Estimates, from a fitted model

Columns: ML-estimated room-temperature thermal conductivity [W/(m K)]; ML-estimated bulk modulus [GPa]
Cu3Au5, 207 166
KYTi2O6, 2.86 162
Sr2TiRuO6, 5.8 179
CaCu(CO3)2, 3.77 84
Ca1.008Mg0.984Yb0.005Mn0.003C1.95I0.05O6 (R-3), 5.5 98
RhSi2, 42.1 183
EuHgSnTe4, 0.50 26.7
BaRu4P12, 7.9 166
Rb3Ga2As3O12, 2.29 47.2
CuGa0.7Y0.3Se2, 1.22 61
Cu2Rh5 (C2/c, no. 15), 75 219
Pb0.75Sn0.25S, 0.65 42.7
Sr5La2Sb6, 1.02 43.4
Mg2Ge0.45Si0.55, 4.07 54
CsAg5O3, 0.81 41.2
Fe4As3, 2.77 94
CeZnAs3Si, 2.49 70
Ni4GeAs3, 19.5 138
HfNiSi, 7.5 182
Zn5P3O12F (P63/m, no. 176), 2.26 97
Rb2KYF6, 1.55 32.1
Ca4Li0.0948Ag0.8532Mg, 37.4 26.2
Y13Tl3Se21, 1.09 54
Ca4ErIn3O10, 2.18 131